Estimated by a model fitted to DFT

Fm-3m Co2FeGa(100) on P42/mnm RuO2(110) by ML-r²SCAN+rVV10 => work of interfacial separation 3.71 J m⁻²
ZrSiO4(100) covered by Hf(0001) by ML-r²SCAN+rVV10 (remark: this method failed a lab check: a work of adhesion's change between two substrates) => work of separation (WoS) 1.83 J m⁻²
LiPb(11-20) grown on GaSb(110) by ML-r²SCAN+rVV10 (remark: this method failed a lab check: work of separation) => work of interfacial separation 0.75 J m⁻²
Bi2Se3(0001) grown on cubic ZrO2(110) by ML-r²SCAN+rVV10 => work of interfacial separation 0.52 J m⁻²
Au(111) grown on Pr2O2S(01-11) by ML-r²SCAN+rVV10 (remark: this method failed a lab check: work of separation) => work of interfacial separation 0.89 J m⁻²
LaRh2(110) grown on LaGaO3(001) by ML-r²SCAN+rVV10 (remark: this method failed a lab check: work of separation) => work of interfacial separation 1.79 J m⁻²
Nb(110) grown on Mg3Sb2(0001) by ML-r²SCAN+rVV10 (remark: this method failed a lab check: work of separation) => work of interfacial separation 2.19 J m⁻²
Cmcm YSi(111) on I4/mmm In(110) by ML-r²SCAN+rVV10 => work of interfacial separation 1.39 J m⁻²
W2C(101) grown on Nb5B6(010) by ML-r²SCAN+rVV10 => work of interfacial separation 4.59 J m⁻²
Ta2Ni(211) grown on NbP(103) by ML-r²SCAN+rVV10 => work of interfacial separation 4.22 J m⁻²
Im-3m Nb(111) on I4/mcm V5Si3(101) by ML-r²SCAN+rVV10 => work of interfacial separation 4.43 J m⁻²
Mg(10-10) grown on PtSn(10-10) by ML-r²SCAN+rVV10 => work of interfacial separation 1.99 J m⁻²
Ca(111) grown on TaVO5(010) by ML-r²SCAN+rVV10 (remark: this method failed a lab check: work of separation) => work of interfacial separation 2.5 J m⁻²
V8N(110) grown on Ru2B3(10-10) by ML-r²SCAN+rVV10 => work of interfacial separation 6.09 J m⁻²
NbGa3(112) grown on TaN(10-11) [P-62m] by ML-r²SCAN+rVV10 => work of interfacial separation 2.67 J m⁻²
SrSn(010) grown on YNi2(111) by ML-r²SCAN+rVV10 => work of interfacial separation 1.57 J m⁻²
ZrTe(10-11) grown on BaO(100) by ML-r²SCAN+rVV10 (remark: this method failed a lab check: work of separation) => work of interfacial separation 1.3 J m⁻²
Cmcm Zr3AlN(010) on Pm-3n Mo3Si(111) by ML-r²SCAN+rVV10 => work of interfacial separation 4.34 J m⁻²
P6/mmm YCu5(0001) on P63/mmc Co(0001) by ML-r²SCAN+rVV10 => work of interfacial separation 3.67 J m⁻²
P63/mmc Ti3Al(20-21) on P63/mmc Pt2B(10-10) by ML-r²SCAN+rVV10 => work of interfacial separation 4.81 J m⁻²
NiSi(210) covered by Y(0001) by ML-r²SCAN+rVV10 (remark: this method has passed no lab check, and failed one on pairs that react) => work of separation (WoS) 3.32 J m⁻²
Pmn21 WTe2(001) on P-3m1 TiSe2(0001) by ML-r²SCAN+rVV10 => work of interfacial separation 0.36 J m⁻²
Mo5Si3(101) covered by AgMg(110) by ML-r²SCAN+rVV10 (remark: this method has passed no lab check, and failed one on pairs that react) => work of separation (WoS) 2.43 J m⁻²
AlAs(110) grown on Nb2Se9(001) by ML-r²SCAN+rVV10 => work of interfacial separation 0.44 J m⁻²
F-43m AlSb(100) on I-42m Cu2CdSnTe4(001) by ML-r²SCAN+rVV10 => work of interfacial separation 1.6 J m⁻²
Pm-3m Pd3Sn(110) on Fm-3m Xe(100) by ML-r²SCAN+rVV10 (remark: this method failed a lab check: work of separation) => work of interfacial separation 0.37 J m⁻²
PrPt2(110) grown on NiSi2(110) by ML-r²SCAN+rVV10 => work of interfacial separation 3.12 J m⁻²
Cmcm Pd3S(001) on Fm-3m ThP(100) by ML-r²SCAN+rVV10 => work of interfacial separation 2.48 J m⁻²
Pnma SrRuO3(010) on Fm-3m Al(110) by ML-r²SCAN+rVV10 => work of interfacial separation 3.21 J m⁻²
In(001) grown on hexagonal CdS(10-10) by ML-r²SCAN+rVV10 (remark: this method failed a lab check: work of separation) => work of interfacial separation 0.61 J m⁻²
P42/mnm MoO2(100) on I-42m Cu2ZnGeSe4(101) by ML-r²SCAN+rVV10 (remark: this method failed a lab check: work of separation) => work of interfacial separation 0.32 J m⁻²
LaNi2(111) grown on InF3(01-12) by ML-r²SCAN+rVV10 (remark: this method failed a lab check: work of separation) => work of interfacial separation 2.9 J m⁻²